Output of a DFT surrogate for materials that may not exist (not first-principles results).

crystal & symmetry & functional & magnetic moment [Bohr magnetons per atom] \\
\hline
Bi$_8$FeSc$_7$(BO$_3$)$_{16}$ & P-1, #2 & ML-r²SCANh & 0.008 \\
LiBr3 & P63/mmc & ML-HSE06+D3 & 0.000 \\
Fe$_3$ZnTe$_4$ & P-4m2, #115 & ML-r²SCAN+rVV10 & 0.000 \\
HfTi$_2$C & Pmmn, #59 & ML-r2SCAN & 0.001 \\
Sr$_2$TlRuO$_6$ & C2/m, #12 & ML-r2SCAN & 0.000 \\
Ni$_6$Zn$_5$Ga & P2/m, #10 & ML-r2SCAN & 0.000 \\
GeW$_{17}$Se$_{36}$ & P-6m2, #187 & ML-r²SCAN+rVV10 & 0.000 \\
NaTaNp2S4 & Cmcm & ML-r2SCAN & 0.250 \\
Ru$_2$IrO$_6$ & Pbcn, #60 & ML-r2SCAN & 0.000 \\
Ca$_2$In & P-62m, #189 & ML-r2SCAN & 0.001 \\
Pd$_2$SBi & P3m1, #156 & ML-r²SCAN+rVV10 & 0.000 \\
TaGa$_3$ & Pm-3m, #221 & ML-r²SCAN+rVV10 & 0.000 \\